Machine-learning estimates, not calculations

With ML-HSE, we obtain for the (Si_Hf–P_Hf) defect complex in hafnium oxide (HfO2) in No. 29 a binding energy (positive if they attract) (P_Hf(-1) + Si_Hf(-2) → P_Hf–Si_Hf(-3)) of 0.8 eV.